Estimates from a network trained on simulations for materials that may not exist (not first-principles results).

a-La<sub>0.6</sub>Ta<sub>0.4</sub>O<sub>1.9</sub>/Ga<sub>2</sub>AsP
functional: ML-r2SCAN with hybrid band edges
remark: a learned potential made the glass; this method failed a lab check
conduction band discontinuity ΔE<sub>c</sub> (positive if higher in La<sub>0.6</sub>Ta<sub>0.4</sub>O<sub>1.9</sub>): 1.54 eV

Na2Y2Hg3 (C2)
functional: ML-r2SCAN+rVV10
formation enthalpy: -0.36 eV per atom